Surrogate-model predictions

Crystal; Theory; Remark; Work of separation [J/m2]
CuZn(110) on HfC(001); ML-r2SCAN+rVV10; this method has passed no lab check, and failed one on pairs that react; 2.23